Neural-network predictions for materials that may not exist

ML-r²SCAN with HSE06 band edges run on Cu2As–Si (001) interface (remark: this method failed a lab check) finished: electron barrier = 0.44 eV
ML-HSE06 run on Nd3O6Y (P21, no. 4), (100) face, from the bulk band edges (remark: 4f levels left out) finished: ionization energy = 5.32 eV